Within ML-DFT (r2SCAN), Al<sub>30</sub>B<sub>9.4</sub>Hf<sub>7.5</sub>O<sub>11.2</sub>N<sub>42</sub> glass (remark: a learned potential made the glass) is found to have a zero-frequency dielectric constant of 12.
Sr<sub>2</sub>P<sub>7</sub>Rh [P-4m2, no. 115] was studied in ML-DFT (r2SCAN), where its ΔE<sub>f</sub> equals -0.7 eV atom⁻¹.
Zr5In4 [P63/mcm] was studied in ML-DFT (r2SCAN), where its predicted E<sub>g</sub> equals 0.0 eV.
Within an ML model of a dielectric-dependent hybrid + spin-orbit coupling, the junction between AgTaO<sub>3</sub> and Ba<sub>0.5</sub>Pb<sub>0.5</sub>ZrO<sub>3</sub>, coherently strained to (001)-oriented KNbO<sub>3</sub> (remark: this method failed a lab check) is found to have a valence band lineup (AgTaO<sub>3</sub> measured from Ba<sub>0.5</sub>Pb<sub>0.5</sub>ZrO<sub>3</sub>) of -0.1 eV.